Estimated by a model fitted to DFT

ML-estimated HSE06 run on alpha-tin monoxide, carbon–manganese complex (C(Sn)–Mnᵢ) finished: binding energy of the complex (energy cost of separating the pair) for neutral defects = 1.3 eV
ML-predicted HSE06 run on A-lanthanum oxide, yttrium–carbon complex (Y(La)–Cᵢ) (remark: shallow levels aren't counted) finished: transition level ε(0/2+) measured from the VBM = 3.04 eV
ML-predicted HSE06 run on HfSiO4 in I41/amd, N on O's site next to Re on Hf's site finished: binding energy of the complex (energy cost of separating the pair) for N(O)⁰ + Re(Hf)³⁺ ⇌ (N(O)–Re(Hf))³⁺ = 0.45 eV
ML-HSE06 run on cubic diamond (carbon), boron–oxygen complex (B(C)–Oᵢ) finished: binding energy of the complex (energy cost of separating the pair) for B(C)⁻ + Oᵢ⁰ ⇌ (B(C)–Oᵢ)⁻ = 0.28 eV
surrogate HSE06 run on GaAs (gallium arsenide), silicon–sodium complex (Si(Ga)–Naᵢ) (remark: shallow levels aren't counted) finished: transition level ε(0/2+) measured from the VBM = 1.21 eV
surrogate r²SCAN run on Ge (germanium), germanium-vacancy-assisted migration of germanium-site bromine, q = -2 finished: migration barrier = 1.12 eV
ML-HSE06 run on monoclinic hafnium oxide in P2₁/c, no. 14, scandium–iron complex (Sc(Hf)–Feᵢ) finished: binding energy of the complex (energy cost of separating the pair) for Fermi level at the host's own trapped hole's level = 0.87 eV
ML-estimated HSE06 run on wurtzite GaN in P63mc, Sn on Ga's site next to interstitial Mn (remark: shallow levels aren't counted) finished: transition level ε(+/2+) measured from the VBM = 1.8 eV
ML-HSE06 run on 4H-silicon carbide, arsenic–palladium complex (As(C)–Pd(C)) (remark: shallow levels aren't counted) finished: transition level ε(0/+) measured from the VBM = 1.65 eV
ML-predicted HSE06 run on Si (silicon), silver–palladium complex (Ag(Si)–Pd(Si)) (remark: shallow levels aren't counted) finished: donor ionization energy (0/+) = 0.82 eV
ML-estimated r²SCAN run on ZnTe in F-43m, Nb migration by the vacancy mechanism, zinc-blende, on Zn's site, paired with a vacancy of Zn, charge -1 finished: migration barrier = 1.53 eV
ML-predicted HSE06 run on beta-gallium oxide in C2/m, no. 12, arsenic–vacancy complex (As(O)–V(Ga)) (remark: shallow levels aren't counted) finished: transition level ε(0/+) measured from the VBM = 2.64 eV
ML-HSE06 run on ZnO (zinc oxide), aluminum–niobium complex (Al(Zn)–Nb(Zn)) (remark: shallow levels aren't counted) finished: transition level ε(2+/3+) measured from the VBM = 1.62 eV
surrogate HSE06 run on zinc-blende SiGe, arsenic–chromium complex (As(Si)–Crᵢ), ordered arrangement of the alloy atoms finished: binding energy of the complex (energy cost of separating the pair) for As(Si)⁺ + Crᵢ⁰ ⇌ (As(Si)–Crᵢ)⁺ = 0.18 eV
ML-HSE06 run on ZnSe (zinc selenide), iron–oxygen complex (Fe(Zn)–O(Se)) (remark: shallow levels aren't counted) finished: transition level ε(0/+) measured from the VBM = 0.25 eV
ML-r²SCAN run on α-quartz germanium dioxide, interstitial tellurium diffusion, q = +4 finished: migration barrier = 1.32 eV
estimated HSE06 run on YF3 in Pnma, Fe migration by the interstitial mechanism, orthorhombic, charge +2 finished: migration barrier = 1.53 eV
estimated HSE06 run on AlN (aluminum nitride), manganese–oxygen complex (Mn(Al)–O(N)) finished: binding energy of the complex (energy cost of separating the pair) for n-type limit, EF = Ec = 0.43 eV
ML-predicted HSE06 run on HfZrO₄ (HZO) in Pc, no. 7, calcium–vacancy complex (Ca(Zr)–V(Zr)), ordered arrangement of the alloy atoms (remark: shallow levels aren't counted) finished: transition level ε(3-/2-) measured down from the CBM = 3.59 eV
surrogate r²SCAN run on rhombohedral lanthanum aluminate, interstitial rhenium diffusion, q = 0 finished: migration barrier = 1.7 eV
ML-predicted HSE06 run on Si2N2O in Cmc21, vanadium migration by the interstitial mechanism, orthorhombic, charge +3 finished: migration barrier = 0.81 eV
ML-estimated HSE06 run on beta-silicon nitride, lanthanum–vacancy complex (La(Si)–V(N)) (remark: shallow levels aren't counted) finished: transition level ε(2-/-) measured down from the CBM = 1.82 eV
ML-estimated HSE06 run on alpha-quartz silica, sulfur–strontium complex (S(O)–Sr(Si)) finished: binding energy of the complex (energy cost of separating the pair) for p-type limit, EF = Ev = 4.45 eV
ML-estimated HSE06 run on fluorite calcium fluoride, tantalum–vacancy complex (Ta(Ca)–V(F)) finished: binding energy of the complex (energy cost of separating the pair) for Ta(Ca)⁻ + V(F)⁻ ⇌ (Ta(Ca)–V(F))²⁻ = 1.16 eV